ML-r2SCAN+rVV10 shifted to the HSE06 gap predicts that Ge7 La8 Rb8 Se32 Sn1 in P1̄, triclinic has an α_direct at λ = 589 nm of 0.1 per μm.

ML-r2SCAN+rVV10 shifted to the HSE06 gap predicts that Au1 Cl6 Cs2 Na1 in I4/mmm, tetragonal has an α_direct at λ = 589 nm of 0.0 per μm.

ML-r2SCAN+rVV10 shifted to the HSE06 gap gives As2 Ga1 Rb1 Zn1 in Cmme, orthorhombic an α_direct at λ = 589 nm of 4.8 per μm.

ML-r2SCAN+rVV10 shifted to the HSE06 gap gives KCdSb in P4/nmm an α_direct at λ = 589 nm of 10.2 per μm.

ML-r2SCAN shifted to the HSE06 gap predicts that Ag2 In2 Se6 Si1 in Cc, monoclinic has an α_direct at λ = 589 nm of 3.0 per μm.

ML-r2SCAN+rVV10 shifted to the HSE06 gap predicts that Ac1 Nb1 O4 in P2/c, monoclinic has an α_direct at λ = 589 nm of 0.0 per μm.

ML-r2SCAN shifted to the HSE06 gap predicts that Li1 O8 Se2 Tm1 in P312, trigonal has an α_direct at λ = 589 nm of 0.0 per μm.

ML-r2SCAN+rVV10 shifted to the HSE06 gap gives Cs2 O7 Sr1 Ta2 in I4/mmm, tetragonal an α_direct at λ = 589 nm of 0.0 per μm.

ML-r2SCAN+U shifted to the HSE06 gap gives Mg2 O8 V3 in P1̄, triclinic an α_direct at λ = 589 nm of 0.0 per μm.

ML-r2SCAN shifted to the HSE06 gap predicts that F8 Hg1 Li2 Sn1 in I4̄, tetragonal has an α_direct at λ = 589 nm of 0.0 per μm.

ML-r2SCAN shifted to the HSE06 gap predicts that LiSrTlF6 in P312 has an α_direct at λ = 589 nm of 0.0 per μm.

ML-r2SCAN shifted to the HSE06 gap predicts that La4 Lu2 O9 in P2₁/c, monoclinic has an α_direct at λ = 589 nm of 0.0 per μm.

ML-r2SCAN+U shifted to the HSE06 gap gives Na3 O6 Y1 Yb2 in C2/m, monoclinic an α_direct at λ = 589 nm of 0.0 per μm.

ML-r2SCAN shifted to the HSE06 gap predicts that Fe4 Ga2 O9 in P2₁/c, monoclinic has an α_direct at λ = 589 nm of 0.0 per μm.

ML-r2SCAN+rVV10 shifted to the HSE06 gap predicts that Ag1 La5 S8 in I4̄, tetragonal has an α_direct at λ = 589 nm of 0.0 per μm.

ML-r2SCAN shifted to the HSE06 gap + spin-orbit coupling predicts that Bi7 Fr3 Se12 in C2/m, monoclinic has an α_direct at λ = 589 nm of 30.7 per μm.

ML-r2SCAN shifted to the HSE06 gap predicts that Rb3AgCr4O14 in C2/c has an α_direct at λ = 589 nm of 0.0 per μm.

ML-r2SCAN shifted to the HSE06 gap gives RbTaNb2O8 in Cmc21 an α_direct at λ = 589 nm of 0.0 per μm.

ML-r2SCAN+rVV10 shifted to the HSE06 gap predicts that Cl8 La1 Mg2 Na1 in P2/m, monoclinic has an α_direct at λ = 589 nm of 0.0 per μm.

ML-r2SCAN+U shifted to the HSE06 gap gives Ca3 Fe8 Mo8 O48 Sr9 in R3m, rhombohedral an α_direct at λ = 589 nm of 0.0 per μm.

ML-r2SCAN+rVV10 shifted to the HSE06 gap gives Au1 Sb1 Se1 in Pca2₁, orthorhombic an α_direct at λ = 589 nm of 58.2 per μm.

ML-r2SCAN+rVV10 shifted to the HSE06 gap predicts that SnGe2MoO8 in P-43m has an α_direct at λ = 589 nm of 0.3 per μm.

ML-r2SCAN shifted to the HSE06 gap predicts that Ca3 Ir1 O6 in R3̄, rhombohedral has an α_direct at λ = 589 nm of 0.0 per μm.

ML-r2SCAN+rVV10 shifted to the HSE06 gap gives Cs2 P2 Sn1 in Ibam, orthorhombic an α_direct at λ = 589 nm of 0.0 per μm.

ML-r2SCAN+rVV10 shifted to the HSE06 gap gives Hf1 S5 Sr3 in I4/mcm, tetragonal an α_direct at λ = 589 nm of 0.0 per μm.

ML-r2SCAN+rVV10 shifted to the HSE06 gap predicts that C₁₄H₁₁BO₄ in C2/c, monoclinic has an α_direct at λ = 589 nm of 0.0 per μm.

ML-r2SCAN shifted to the HSE06 gap gives Ac1 O6 Pa1 Sr2 in P2₁/c, monoclinic an α_direct at λ = 589 nm of 0.0 per μm.

ML-r2SCAN shifted to the HSE06 gap predicts that SrLa2Ta3Sb6F45 in P212121 has an α_direct at λ = 589 nm of 0.0 per μm.

ML-r2SCAN shifted to the HSE06 gap predicts that Ba6 Ca4 Gd5 O22 Y3 in P2₁/c, monoclinic has an α_direct at λ = 589 nm of 0.0 per μm.

ML-r2SCAN shifted to the HSE06 gap + spin-orbit coupling gives Ga6 Mn1 Pb5 S15 in Ama2, orthorhombic an α_direct at λ = 589 nm of 0.0 per μm.

ML-r2SCAN shifted to the HSE06 gap gives Cu3 Li1 O6 Zr2 in C2/m, monoclinic an α_direct at λ = 589 nm of 0.0 per μm.

ML-r2SCAN+rVV10 shifted to the HSE06 gap predicts that C₁₃H₁₄Br₂N₂Mg in P2₁/m, monoclinic has an α_direct at λ = 589 nm of 0.0 per μm.